Rough figures, taken from calculations and perturbed at random.

Going by approximate DFT (r2SCAN), the ΔE_seg (Al0.25Ga0.75As bulk → interface) for the Al0.25Ga0.75As/GaAs(001) heterojunction with an interfacial Cu interstitial (1.56×10¹⁴ cm⁻²) should be about 0.06 eV.
As for Mn replacing Ga or In at the interface of In0.5Ga0.5P grown on GaAs(001) (1.56×10¹⁴ cm⁻²), the ΔE_seg (In0.5Ga0.5P bulk → interface) with approximate hybrid DFT (HSE06) comes out at -0.1 eV.
The table lists the approximate DFT (r2SCAN) ΔE_seg (GaN bulk → interface) for the Al0.25Ga0.75N/GaN(0001) heterojunction with an interfacial H interstitial (2.85×10¹⁴ cm⁻²) as 0.00 eV.
For reference, the approximate DFT (r2SCAN) interface segregation energy E_seg with respect to bulk Si for substitutional Pb on Ge or Si sites at the Si0.75Ge0.25/Si(001) interface (1.69×10¹⁴ cm⁻²) (remark: the alloy is an ordered stand-in) is about 0.0 eV.
The ΔE_seg (Al0.25Ga0.75N bulk → interface) obtained with approximate DFT (r2SCAN) for Ge replacing Al or Ga at the interface of Al0.25Ga0.75N grown on GaN(0001) (2.85×10¹⁴ cm⁻²) is -0.1 eV.
The ΔE_seg (In0.5Al0.5As bulk → interface) obtained with approximate DFT (r2SCAN) for tin incorporated on aluminum, gallium or indium sites at the interface between In0.5Al0.5As and the In0.5Ga0.5As(001) substrate (0.72×10¹⁴ cm⁻²) is about -0.23 eV.
Checked the approximate hybrid DFT (HSE06) ΔE_seg (GaAs bulk → interface) for Zn in place of Al or Ga at the interface of AlAs on GaAs(001) (1.56×10¹⁴ per cm²) and got about 0.08 eV.
If you need the ΔE_seg (In0.5Ga0.5P bulk → interface) for Sn replacing Ga or In at the interface of In0.5Ga0.5P grown on GaAs(001) (1.56×10¹⁴ cm⁻²), approximate hybrid DFT (HSE06) gives -0.16 eV.
At the approximate hybrid DFT (HSE06) level, the ΔE_seg (GaP bulk → interface) for interfacial Cu_i in GaP/Si(001) (1.69×10¹⁴ cm⁻²) is -0.7 eV.
If approximate hybrid DFT (HSE06) is used for Si replacing Al or Ga at the interface of Al0.25Ga0.75N grown on GaN(0001) (2.85×10¹⁴ cm⁻²), the resulting ΔE_seg (GaN bulk → interface) is about 0.0 eV.
Approximate DFT (r2SCAN) | cadmium incorporated on aluminum, gallium or indium sites at the interface between In0.5Al0.5As and the In0.5Ga0.5As(001) substrate (1.44×10¹⁴ cm⁻²) | ΔE_seg (In0.5Al0.5As bulk → interface) | -0.08 eV
We report the approximate DFT (r2SCAN) ΔE_seg (Si0.25Ge0.75 bulk → interface) for interstitial copper at the interface of germanium grown on (001)-oriented Si0.25Ge0.75 (1.59×10¹⁴ cm⁻²) (remark: another sort of site lies lower; the alloy is an ordered stand-in) as 0.0 eV.
The approximate DFT (r2SCAN) data give the ΔE_seg (Al0.5Ga0.5As bulk → interface) for the Sb-on-As substitutional defect at the interface of Al0.5Ga0.5As on (001)-oriented GaAs (0.78×10¹⁴ cm⁻²) as -0.1 eV.
The ΔE_seg (Si0.5Ge0.5 bulk → interface) that approximate DFT (r2SCAN) assigns to substitutional Tl on Ge or Si sites at the Si0.5Ge0.5/Si(110) interface (1.19×10¹⁴ cm⁻²) (remark: the alloy is an ordered stand-in) is about 0.06 eV.
